Machine-learning estimates for materials that may not exist (not calculations):

BaRu2O6 (P-31m) was studied in ML-DFT-r2SCAN, where its Curie Weiss temperature equals -858 K.

Within ML-DFT-r2SCAN, hexagonal W₂NbC₃ (P6̄m2) is found to have a daylight through a 10 nm film of 24.9 %.

Within ML-DFT-r2SCAN, trigonal Fe₃V₂TaAs₃C₃ (P3̄m1) is found to have a volume of 12.2 Å³ per atom.

Within ML-DFT-r2SCAN, monoclinic Sn₃Ag₈ (C2/m) is found to have a lowest plasmon of 10.0 eV.

Within ML-DFT-HSE06, CaMgFe4O8 (P-31m) is found to have a lead of parallel spins over the best other order of -267 meV per magnetic atom.

the junction between Si₀.₅₉₃₇₅Ge₀.₃₄₃₇₅Sn₀.₀₆₂₅ and Si₁₋ₓGeₓ (x = 0.03125) grown on Si(001) was studied in ML-HSE06+SOC, where its estimated first layer's gap equals 0.64 eV.

Within ML-r2SCAN with HSE06 band edges, Sb replacing Sn in tetragonal SnBa₂O₄ (I4/mmm) (in the growth that favours it most) (remark: further charges may be stable) is found to have a formation energy with Fermi level at valence band top (charge +1) of -3.12 eV.

Within ML-DFT-r2SCAN, monoclinic GaPdAs₄ (P2₁/c) is found to have a reflectance (550 nm) of 53.1 %.

Within ML-r2SCAN+SOC, SrGe2O2N2 (Cmc21) is found to have a valence spin splitting of 0.06 meV.

Within ML-DFT-r2SCAN, monoclinic Zn₉Ag₃Y (C2/m) is found to have a cohesive energy with spin-orbit coupling of 2.20 eV/atom.

tetragonal Bi₂SrPu (P4/nmm) was studied in ML-DFT-r2SCAN, where its Young's modulus equals 53 GPa.

tetragonal Al₄LaGe₂ (I4/mcm) was studied in ML-DFT-r2SCAN, where its daylight through a 10 nm film equals 14.7 %.

Within ML-DFT-r2SCAN, trigonal Ga₉In₂Ca₃ (P3̄m1) is found to have an interband ε2 (0.75 eV) of 66.

Within ML-HSE06, on the structure from r2SCAN+U+rVV10, of the electrons alone, at long wavelengths, orthorhombic NbYO₃ (Pnma) is found to have a refractive index of 2.54.

Within ML-DFT-r2SCAN, triclinic Ag₂NbAs₈ (P1̄) is found to have a cohesive energy with spin-orbit coupling of 3.24 eV/atom.

Within ML-DFT-r2SCAN, Ca6MgAu (I4/mmm) is found to have a plasmonic quality −ε1/ε2 at 633 nm of 2.03.

Within ML-r2SCAN+U, 6H-B phase of NiBa₃Sb₂O₉ is found to have an estimated least direct gap of 2.81 eV.

Within ML-DFT-r2SCAN, BaAg2GeSeS3 (P1) is found to have an isochoric specific heat at 298 K of 0.312 J/(g K).

Within ML-r2SCAN+rVV10, triclinic C₂₀H₃₀N₄O₁₀ (P1̄) is found to have a hole density of states mass of 11.4 m_e.

Within ML-r2SCAN+U and HSE06, Ca6V2Zn3F22 (I4/mmm) is found to have a total infrared intensity of 8736 km/mol.

Within ML-DFT-r2SCAN, GaHfTe (P4/nmm) is found to have an interband ε2 (0.5 eV) of 26.7.

Within ML-DFT-r2SCAN, tetragonal SnZn₄Pd₃Ba₂ (P4̄m2) is found to have a reflectance (dip in reflectance) of 48.8 %.

rhombohedral Ag₂GeSeO₆ (R3) (at 300 K) was studied in ML-DFT-r2SCAN, where its frequency below which heat is carried (90%) equals 323 cm-1.